Throughout this document, values are a machine-learned model's estimates of what the named functional would produce, not calculations or measurements. Some random noise has been added.

The estimated HSE06 functional places the pairing energy (isolated neutral defects minus neutral pair, positive if bound) for substitutional Ag on the Ge site paired with Sn at a site normally held by Ge at nearest-neighbour distance in germanium at 0.4 eV.
Estimated r2SCAN | the Fe_i defect at the plane of contact between ZrNi2Ga (relaxed from COD 1522464) and SiGe(001) (remark: an idealized interface) | interface segregation energy (referenced to the dopant inside the semiconductor, negative if the best interface site attracts it) | about -3.1 eV
Note on the ZrIr3/SiGe(001) heterointerface hosting the vanadium interstitial (remark: an idealized interface): segregation energy (energy change on moving the dopant from inside the semiconductor to its most stable interface site) with estimated r2SCAN is -2.3 eV.
We consider a vacant site bordered by one Si and two Sn in substitutional positions in Ge, for which the estimated HSE06 overall cluster binding energy (all species neutral, positive when more stable than the fully separated parts) is 1.1 eV.
The short answer is that the estimated r2SCAN segregation energy (energy change on moving the dopant from inside the semiconductor to its most stable interface site) for VPd3 on SiGe(001) with interstitial N at the interface (remark: an idealized interface) is about -1.4 eV.
With the estimated HSE06 functional, the defect-pair binding energy (all species neutral, positive for attraction) for a pair of adjacent defects in 4H-SiC comprising the B_i defect and Se on the C sublattice works out to 0.4 eV.
Using estimated HSE06, we find that the defect-pair binding energy (all species neutral, positive for attraction) for the Ca-on-Te substitution paired with an adsorbed Fe atom at nearest-neighbour distance in monolayer MoTe2 is 1.47 eV.
Note on Cl substituting for Se adjacent to substitutional S on the Se site in monolayer MoSe2: neutral-pair binding energy with estimated HSE06 is 0.36 eV.
Property: energy of segregation (dopant at the optimal interface site minus dopant in the semiconductor); system: the Ti/Ge(110) heterointerface hosting one vanadium atom in an interstitial position (remark: an idealized interface); estimated r2SCAN value: -3.5 eV.
Here the relaxed separation work for K(110) on rhombohedral perovskite-type LaAlO3(11-20) with 8.2e14 atoms/cm² of O trapped beneath the film (remark: this method failed a lab check: a work of adhesion's change between two substrates) is given by estimated r2SCAN+rVV10 as 0.9 J/m2.
Our estimated r2SCAN estimate of the segregation energy for an extra Hf atom between lattice sites in the interfacial region of NbPtSi (relaxed from COD 1522281)/Ge(001) (remark: an idealized interface) is about -3.8 eV.
Next is a layer of NiAl(110) on a substrate of Mo2C(111) (ζ-Fe2N structure) with O at a dose of 3.1e14 cm^-2 sandwiched between them (remark: not checked against measurements), where estimated r2SCAN puts the interfacial work of separation (both surfaces relaxed, impurity retained by the one that binds it more strongly) at about 1.8 J/m².
The estimated HSE06 pair stabilization energy (energy saved by combining two neutral defects into a neutral complex) for a pair of adjacent defects in SnO comprising one Si atom in place of a host O atom and the O interstitial is about 1.5 eV.
Estimated r2SCAN predicts the segregation energy (energy change on moving the dopant from inside the semiconductor to its most stable interface site) for S substituting for Si placed at the TiB2-on-Si(111) interface (remark: an idealized interface) to be about -2.6 eV.
The short answer is that the estimated HSE06 binding energy (drop in energy from two distant neutral defects to one neutral pair) for Hf occupying one Si site and one Au atom in an interstitial position on neighbouring sites in SiGe (F-43m) is 2.42 eV.
